Estimates, from a fitted model

For each compound: ML-estimated ΔH_f [eV atom⁻¹]; ML-estimated thermal conductivity [W/(cm K)]; ML-estimated Debye temperature θ_D [K]; ML-estimated atomic volume [Å³]
Nd$_{3}$GaH$_{6}$O$_{9}$: -2.34 0.017 398 10.30
Br5Cs3Eu4H6: -1.42 0.013 163 27.1
Fe$_{2}$Ge$_{2}$O$_{7}$: -1.80 0.08 502 11.67
Zr$_{2}$Mg: -0.05 0.18 325 23.1
Rh$_{7}$Al: -0.25 0.9 464 13.72
CdH$_{12}$C$_{7}$Se$_{3}$N$_{12}$: 0.09 0.017 207 12.54
DyHgTl: -0.46 0.11 177 24.5
Ba$_{3}$Al$_{2}$O$_{6}$: -3.30 0.020 351 16.22
NiB$_{2}$H$_{2}$: -0.04 0.29 605 6.55
MoFe2Sn: 0.02 0.11 352 14.16
Ti0.2Zr0.8C0.9: -1.04 0.28 712 12.88
BaH$_{4}$B$_{2}$O$_{6}$: -2.10 0.015 350 9.91
CsAuF$_{4}$: -1.88 0.009 138 20.1
HoCrTeO6: -2.39 0.046 486 12.11
K$_{0.134}$Li$_{0.536}$CoO$_{2}$: -1.56 0.052 437 10.06
Mg$_{14}$Ge$_{19}$: -0.16 0.10 302 20.5
CdTc2Cl10: -1.01 0.010 171 25.5
AlSCl: -1.59 0.031 268 22.9
CaI$_{3}$: -1.48 0.010 121 42.6
cubic Rb$_{2}$HfBr$_{6}$ [Fm-3m, no. 225]: -1.93 0.0059 130 33.9
RbCe$_{3}$Hg$_{5}$: -0.48 0.051 133 29.0
Li3Mo2 [I4/mmm]: 0.15 0.25 304 17.11
Rb2O5: -0.81 0.009 186 19.68
LiCs$_{2}$Se$_{2}$: -1.25 0.0062 139 34.6
Ti$_{3}$Al$_{0.11}$O$_{0.89}$: -1.36 0.041 432 14.08
Tl$_{2}$CoBr$_{4}$: -0.83 0.0048 114 31.7
CoGe5: -0.06 0.19 342 16.76
P$_{5}$IO$_{7}$: -1.51 0.025 242 17.92
Sr10V6O25: -3.06 0.023 384 14.39
orthorhombic K$_{4}$As$_{3}$ [Cmcm, no. 63]: -0.56 0.009 200 32.7
LaNd$_{2}$S$_{3}$Br$_{2}$Cl: -2.43 0.008 230 26.1
Hf$_{2}$Sn$_{3}$Cl$_{14}$: -1.59 0.0064 169 27.3